Estimates, from a fitted model

For each compound: ML-estimated highest zone-centre phonon frequency [cm⁻¹]; ML-estimated incompressibility [GPa]; ML-estimated thermal conductivity [W/(m K)]; ML-estimated Debye temperature [K]; ML-estimated melting point [kelvins]
Gd2ScAs3O12 | 890, 138, 5.9, 443, 1739
LiAsO4 | 1000, 36.5, 3.60, 372, 687
SbSe3 (space group Pm-3n, No. 223) | 260, 20.4, 1.12, 167, 679
BaYGeH (space group P3m1, No. 156) | 830, 44.5, 2.01, 268, 1410
NbAg(PSe3)2 | 500, 30.4, 1.66, 180, 976
MgSiTeO6 | 830, 139, 7.1, 606, 1556
Na4Zn4SiS8 | 530, 42.7, 1.33, 299, 1221
LaGeAlS5 | 480, 52, 1.33, 308, 1375
Cs0.4Rb0.6Tl0.9Cl3 | 290, 15.9, 0.450, 133, 625
ScRu2Si2 | 460, 175, 20.7, 422, 2122
Ag0.928K0.8Na1.27YCl6 | 290, 22.2, 0.57, 195, 747
Cs7TaAs4 | 270, 15.3, 0.492, 106, 934
Br7CN4P3 | 1600, 10.0, 1.40, 145, 352
FeHS2 | 1400, 39.6, 7.1, 281, 899
Ca2FeO5Sc | 720, 131, 5.8, 519, 2002
Pr0.02Sm4.98O9 | 610, 156, 3.34, 388, 2472
CuBi(AsS3)2 | 400, 33.1, 0.96, 224, 782
CaSr2Hf2O7 | 770, 145, 2.25, 475, 2619
Ti2S17 | 570, 13.4, 1.86, 220, 538
Li2Mn3InO8 | 650, 142, 3.40, 513, 1540
RbFe(SO4)2 | 1300, 34.4, 3.20, 365, 1002
Ba3Ga2WO9 (space group P-3m1, No. 164) | 800, 134, 2.57, 397, 1837
ordered Li0.5Cs0.5Ag | 280, 16.0, 19.7, 128, 632
ErCr7Se12 | 280, 69, 1.75, 277, 1476
Sc2W2.25Mo0.75O12 | 1000, 42.2, 2.83, 311, 1526
IrGeTe3 | 240, 45.0, 2.22, 189, 1156
ZnSiF6 | 750, 28.6, 3.97, 415, 827
Co0.7081Ni0.2619S2 | 430, 96, 6.4, 451, 1279
CaMoSe4 | 350, 37.7, 1.70, 189, 1174
Na3Y2Co3O9 | 620, 132, 3.81, 474, 1670
Rb2PtIr2 | 280, 45.2, 13.2, 141, 1210
Al2Zn3F12 | 670, 80, 3.95, 456, 1084